Surrogate-model predictions

Im-3m W(100) on I-42m Cu2CdGeTe4(001) / estimated r2SCAN+rVV10 (remark: this method failed a lab check: work of separation) / work of separation W_sep 2.86 J/m^2
orthorhombic SrCaSi(001)/hexagonal WS₂(0001) interface / estimated r2SCAN+rVV10 / work of separation W_sep 0.75 J/m^2
monoclinic MoO₂(010)/rhombohedral ZnSnF₆(011̄2) interface / estimated r2SCAN+rVV10 (remark: this method failed a lab check: work of separation) / work of separation W_sep 0.88 J/m^2
γ′-Cu₃Al(001)/tetragonal CuAlSe₂(110) interface / estimated r2SCAN+rVV10 (remark: this method failed a lab check: work of separation) / work of separation W_sep 1.07 J/m^2
tetragonal BaTiO₃(100)/tetragonal LaCuOSe(102) interface / estimated r2SCAN+rVV10 / work of separation W_sep 1.5 J/m^2
orthorhombic YGe₃(010)/cubic Cu₃TaS₄(100) interface / estimated r2SCAN+rVV10 (remark: this method failed a lab check: work of separation) / work of separation W_sep 1.95 J/m^2
fcc Cu(110)/cubic Laves phase NdPt₂(110) interface / estimated r2SCAN+rVV10 / work of separation W_sep 3.22 J/m^2
I4/mmm HfH2(112) on P-3m1 La2O2S(01-11) / estimated r2SCAN+rVV10 (remark: this method failed a lab check: work of separation) / work of separation W_sep 1.25 J/m^2
cubic CaSe(100)/tetragonal Ba₂OTe(001) interface / estimated r2SCAN+rVV10 / work of separation W_sep 0.32 J/m^2
tetragonal Nb₅Se₄(100)/cubic PtAl(100) interface / estimated r2SCAN+rVV10 / work of separation W_sep 0.86 J/m^2
cubic LuMg(110)/orthorhombic K₂PtS₂(001) interface / estimated r2SCAN+rVV10 (remark: this method failed a lab check: work of separation) / work of separation W_sep 0.68 J/m^2
P6/mmm TiB2(10-11) on P63/mmc NbSe2(0001) / estimated r2SCAN+rVV10 / work of separation W_sep 1.26 J/m^2